Within ML-r2SCAN+rVV10, a-La17.6Hf11.3Ta6.3O64.8 (remark: a learned potential made the glass) is found to have a formation energy per atom (E_form) of -3.7 eV per atom.
ScMnTlSe3 [Cmcm, orthorhombic] (T/K = 300) was studied in ML-r2SCAN+rVV10, where its isotopically pure lattice thermal conductivity equals 1.0 W m-1 K-1.
amorphous Ge23Sb23Si22Te32 was studied in ML-r2SCAN+rVV10 (remark: a learned potential made the glass), where its gravimetric density equals 5.1 g/cm³.
Ti8PbSn3Cl40 [Cm, monoclinic] was studied in ML-PBE0 (remark: without LO-TO splitting), where its highest-frequency Γ mode without LO–TO splitting equals 422 cm⁻¹.
Within ML-r²SCAN, Te in Al at 500 K is found to have a grain boundary segregation free energy of -1.1 eV.
Within ML-r2SCAN+rVV10, CdRb2GeS4 [Pca21, orthorhombic] is found to have an estimated band gap of 2.8 eV.
a-SiO2/a-HfO2 (oxide layer: 75% La + 25% Ag) was studied in ML-r²SCAN (remark: a learned potential made the glass; this method failed a lab check; the HfO2 is largely crystalline), where its threshold voltage shift ΔV_th equals -0.82 V.
Cu3P(001) surface [I41/amd, tetragonal] was studied in ML-r2SCAN+rVV10, where its specific surface energy equals 1.1 J/m2.